Machine-learning estimates, not calculations

Formula, Space group, Case, Functional, Remark, Result
wurtzite GaN, -, Mo at a site normally held by Ga in the first coordination shell of the Mo_Ga substitutional defect, ML-HSE06, shallow levels aren't counted, position of the +3/+2 level above the VBM 1.08 eV
low quartz (SiO2), -, nearest-neighbor pair of a Sc atom occupying a Si site and a Ga_Si substitution, ML-HSE06, shallow levels aren't counted, location of ε(+1/0) above the valence band edge 0.53 eV
α-Al2O3, -, Mo substituting for Al next to a single Na atom replacing Al, estimated HSE06, shallow levels aren't counted, energy of the +3/+2 transition above the valence band top 0.16 eV
4H-SiC, P63mc, F_C substitutional defect adjacent to Pd on the Si sublattice, surrogate HSE06, shallow levels aren't counted, position of the 0/-1 level above the VBM 2.23 eV